# Output of a DFT surrogate for known or invented materials

I4/mcm W2B(211) on F-43m BAs(111)A, fit 4; ML-r2SCAN+rVV10 with HSE06 band edges (remark: this method failed a lab check); electron injection barrier 1.16 eV